Estimated by a model fitted to DFT

At the ML-predicted r2SCAN level, Sn migration by the vacancy mechanism in SiC in F-43m (3C, on C's site, paired with a vacancy of C, charge -2) shows a migration barrier of 5.29 eV. At the ML-estimated HSE06 level, a pair made of a Ti atom occupying an In lattice site and Na in an interstitial position in c-indium oxide shows a binding energy Eb (isolated defects minus complex) for n-type limit, EF = Ec of -0.21 eV. According to ML-HSE06, a pair made of a Te atom occupying an O lattice site and a Ti atom occupying a Hf lattice site in monoclinic ordered Hf0.5Zr0.5O2 in Pc (ordered arrangement of the alloy atoms) has a binding energy Eb (isolated defects minus complex) for Te_O[+4] + Ti_Hf[0] → (Te_O-Ti_Hf)[+4] of 1.54 eV. At the ML-predicted HSE06 level, a pair made of a Na atom occupying a Si lattice site and a P atom occupying an O lattice site in zircon (ZrSiO4) (remark: shallow levels aren't counted) shows an ε(-2/-3) − Ev of 4.45 eV. According to ML-HSE06, a pair made of a Bi substitutional and a Si substitutional in diamond (carbon) (remark: shallow levels aren't counted) has an ε(+2/+1) − Ev of 0.1 eV. At the ML-estimated HSE06 level, Hf migration by the vacancy mechanism in GaP in F-43m (zinc-blende, on Ga's site, paired with a vacancy of Ga, charge -2) shows a migration barrier of 2.26 eV. According to ML-predicted r2SCAN, diffusion of the W_Si-V_Si complex in fluorite-type nickel disilicide in Fm-3m has a migration barrier of 1.97 eV. According to estimated HSE06, a pair made of a Cu atom occupying a Ga lattice site and a Sc atom occupying a Ga lattice site in gallium nitride (GaN) (remark: shallow levels aren't counted) has an ε(-1/-2) − Ev of 1.73 eV. At the ML-HSE06 level, Ga on N's site next to Si on N's site in β-Si3N4 in P63/m shows a binding energy Eb (isolated defects minus complex) for Ga_N[+2] + Si_N[+1] → (Ga_N-Si_N)[+3] of 0.41 eV. At the surrogate HSE06 level, a pair made of a Mg atom occupying a Ge lattice site and C in an interstitial position in hexagonal germanium dioxide shows a binding energy Eb (isolated defects minus complex) for Mg_Ge[-2] + C_i[+2] → (Mg_Ge-C_i)[0] of 4.32 eV. At the estimated HSE06 level, Ge on B's site next to Se on N's site in h-BN in P63/mmc shows a binding energy Eb (isolated defects minus complex) for neutral defects of 3.58 eV. At the ML-HSE06 level, a pair made of a Nb atom occupying an In lattice site and a W atom occupying an In lattice site in monoclinic IGZO (InGaZnO4) in P2/m (ordered arrangement of the alloy atoms) shows a binding energy Eb (isolated defects minus complex) for Nb_In[+2] + W_In[+2] → (Nb_In-W_In)[+4] of -0.91 eV. According to ML-estimated HSE06, Al on Si's site next to a vacancy of Si in alpha-quartz SiO2 in P3221 has a binding energy Eb (isolated defects minus complex) for Al_Si[-1] + V_Si[-1] → (Al_Si-V_Si)[-2] of 0.69 eV. According to ML-HSE06, a pair made of an In atom occupying a Zn lattice site and a P atom occupying an O lattice site in zinc oxide (ZnO) has a binding energy Eb (isolated defects minus complex) for neutral defects of 1.88 eV. At the ML-predicted HSE06 level, a pair made of a Fe atom occupying a B lattice site and Fe in an interstitial position in cubic boron arsenide in F-43m shows a binding energy Eb (isolated defects minus complex) for Fe_B[+1] + Fe_i[+1] → (Fe_B-Fe_i)[+2] of 0.27 eV. At the ML-HSE06 level, a pair made of a Sr atom occupying a Si lattice site and vanadium in an interstitial position in sinoite (disilicon dinitride oxide) shows a binding energy Eb (isolated defects minus complex) for neutral defects of 5.72 eV.